Estimated by a model fitted to DFT

When a cubic Mo3Ge (111)/monoclinic V2O5 (001) stack is calculated with surrogate r2SCAN+rVV10 (remark: this method failed a lab check: work of separation), the W_sep is 3.03 J/m². When Cd(0001) on Ga-ended Ti2GaC(0001) (211 MAX structure) is calculated with surrogate r2SCAN+rVV10 (remark: this method has passed no lab check, and failed one on pairs that react), the W_sep is 1.46 J/m².